Machine-learning estimates, not calculations

a CoSn(10-10) (P6/mmm)/BiNbO4(110) (Pnna) junction was studied in ML-estimated r2SCAN+rVV10 (remark: this method failed a lab check: work of separation), where its work of separation equals 1.4 J/m².